Task: estimate the ML-DFT-r2SCAN result for CuMgAuH₆ (F-43m).
Answer: hole effective mass mh* 0.54 m₀

Task: estimate the ML-r2SCAN+rVV10 result for CsPrTeBr₂ (Pnma).
Answer: hole effective mass mh* 1.11 m₀

Task: estimate the ML-r2SCAN+rVV10 result for Ac₂H₂SeS (P-3m1).
Answer: hole effective mass mh* 0.93 m₀

Q: What does ML-r2SCAN+rVV10 give for C₂H₁₆Br₄O₁₈P₂U₂ (P-1)?
A: The hole effective mass mh* is 11.8 m₀.

Q: What does ML-DFT-r2SCAN give for BaGaAlO₄ (C2)?
A: The hole effective mass mh* is 4.3 m₀.

Task: estimate the ML-DFT-r2SCAN result for BaMg(SeO₄)₂ (R-3).
Answer: hole effective mass mh* 4.7 m₀

Q: What does ML-r2SCAN+rVV10 give for AgHgTeI (P2₁2₁2₁)?
A: The hole effective mass mh* is 1.17 m₀.

Task: estimate the ML-DFT-r2SCAN result for SrGeWO6 (P-31c).
Answer: hole effective mass mh* 4.4 m₀

Task: estimate the ML-r2SCAN+rVV10 result for RbCuBr₃ (C2/c).
Answer: hole effective mass mh* 3.3 m₀

Q: What does ML-DFT-r2SCAN give for SrLaInO₄ (R3m)?
A: The hole effective mass mh* is 2.55 m₀.

Q: What does ML-DFT-r2SCAN give for Rb3ZnB5O10 (P21/c)?
A: The hole effective mass mh* is 17.0 m₀.

Task: estimate the ML-HSE06 + SOC result for Mn₂₀Te₁₆SeS₃ (Pnma).
Answer: hole effective mass mh* 0.56 m₀

Q: What does ML-HSE06 with spin-orbit coupling where it matters, averaged at 300 K, over all directions give for Al4Ag4Ge3Te7Se4 (P-1) (carriers: holes)?
A: The avg. mh* at the HSE06 level is 0.55 m₀.

Task: estimate the ML-r2SCAN+rVV10 result for K₆NbAs₃O (P2₁3).
Answer: hole effective mass mh* 9.0 m₀

Q: What does ML-DFT-r2SCAN give for YbGaP₂O₆ (P2/m)?
A: The hole effective mass mh* is 20.0 m₀.

Q: What does ML-HSE06 with spin-orbit coupling where it matters, averaged at 300 K give for RbLiSe (P4/nmm) (carriers: holes)?
A: The avg. mh* at the HSE06 level is 1.24 m₀.

Task: estimate the ML-r2SCAN+rVV10 result for Mg₄NiTe₄ (R3m).
Answer: hole effective mass mh* 1.14 m₀

Task: estimate the ML-DFT-r2SCAN result for Y(OH)₂F (P2₁/m).
Answer: hole effective mass mh* 2.08 m₀

Q: What does ML-DFT-r2SCAN give for BaReH9 (P63/mmc)?
A: The hole effective mass mh* is 1.28 m₀.

Q: What does ML-r2SCAN+U+rVV10 give for Hg₂CoBr₄ (I4/mcm)?
A: The hole effective mass mh* is 1.59 m₀.

Q: What does ML-DFT-r2SCAN give for Tb₄Cu(TeO₃)₅Cl₃ (C2)?
A: The hole effective mass mh* is 24.3 m₀.

Q: What does ML-r2SCAN+rVV10 give for Ge₁₄H₂₈Al₄B₂Br₁₄N₄ (P-1)?
A: The hole effective mass mh* is 3.8 m₀.

Task: estimate the ML-DFT-r2SCAN result for YCuGe₂P₂S₁₀ (P2₁2₁2₁).
Answer: hole effective mass mh* 4.6 m₀

Task: estimate the ML-DFT-r2SCAN result for K₂BaTa₂O₇ (I4/mmm).
Answer: hole effective mass mh* 3.7 m₀

Task: estimate the ML-DFT-r2SCAN result for SrGa₂O₄ (P6₃).
Answer: hole effective mass mh* 7.9 m₀

Q: What does ML-DFT-r2SCAN give for CaAl₉ZrO₁₅(AcO₃) (P6₃/m)?
A: The hole effective mass mh* is 3.5 m₀.

Q: What does an ML model of a calculation of effective masses (r2SCAN on HSE06's structure, without spin-orbit coupling) give for Y₃TaGe₃O₁₃ (R-3m)?
A: The direction-averaged hole mass is 2.76 m₀.

Q: What does ML-HSE06 with spin-orbit coupling where it matters, averaged at 300 K, over all directions give for SrBeS₂ (Pna2₁)?
A: The avg. mh* at the HSE06 level is 1.02 m₀.

Task: estimate the ML-r2SCAN+rVV10 result for KSrP3O9 (P-1).
Answer: hole effective mass mh* 11.1 m₀

Task: estimate the ML-r2SCAN+U result for AgHf2(P2O7)2 (C2/c).
Answer: hole effective mass mh* 11.6 m₀

Q: What does ML-r2SCAN+rVV10 give for CaYAgS₃ (Cmcm)?
A: The hole effective mass mh* is 1.02 m₀.

Q: What does ML-r2SCAN, averaged at 300 K, over all directions give for C₁₂H₁₅NO (P2₁)?
A: The direction-averaged hole mass is 9.2 m₀.